## AgGaSeS [I2_12_12_1]
ML-HSEsol results
atomic volume: 22.6 A^3/atom